1. HfIr3(100) grown on PtSe2(0001): ML-r2SCAN+rVV10 work function difference (HfIr3 minus PtSe2) 0.07 eV
2. P63/mmc NbSe2(0001) on Cmcm BaPd(010): ML-r2SCAN+rVV10 work function difference (NbSe2 minus BaPd) 3.43 eV
3. K(111) grown on CoPt(101): ML-r2SCAN+rVV10 work function difference (K minus CoPt) -2.86 eV
4. BaNb4O6(100) grown on Ti2AlC(0001): ML-r2SCAN+rVV10 work function difference (BaNb4O6 minus Ti2AlC) -1.29 eV
5. P6222 NbGe2(10-11) on Cmcm SrSn(010): ML-r2SCAN+rVV10 work function difference (NbGe2 minus SrSn) 2.37 eV
6. RhSi(100) grown on bcc W(100): ML-r2SCAN+rVV10 work function difference (RhSi minus W) 0.26 eV
7. Au(110) grown on Zr3Te(110): ML-r2SCAN+rVV10 work function difference (Au minus Zr3Te) 1.59 eV
8. ZrSi2(010) grown on LaRu2(111): ML-r2SCAN+rVV10 work function difference (ZrSi2 minus LaRu2) 2.61 eV
9. Fd-3m LaPt2(111) on C2/m NbAs2(20-1): ML-r2SCAN+rVV10 work function difference (LaPt2 minus NbAs2) -1.63 eV
10. Im-3m Cr(111) on Fm-3m Th(100): ML-r2SCAN+rVV10 work function difference (Cr minus Th) 0.22 eV
11. ZrRu(100) grown on ThN(100): ML-r2SCAN+rVV10 work function difference (ZrRu minus ThN) 1.71 eV
12. Pmmn Ag3Sn(100) on Pm-3m Ti3InN(111): ML-r2SCAN+rVV10 work function difference (Ag3Sn minus Ti3InN) -0.03 eV
13. R-3m PdCoO2(01-15) on Fm-3m CoSi2(110): ML-r2SCAN+rVV10 work function difference (PdCoO2 minus CoSi2) -0.22 eV
14. Pnma PtSi(011) on Cmcm VB(010): ML-r2SCAN+rVV10 work function difference (PtSi minus VB) 1.12 eV
15. tetragonal YSi2(103) grown on Ni2Si(001): ML-r2SCAN+rVV10 work function difference (YSi2 minus Ni2Si) -0.43 eV
16. Ti3Ge(110) grown on Co2FeAl(111): ML-r2SCAN+rVV10 work function difference (Ti3Ge minus Co2FeAl) -0.32 eV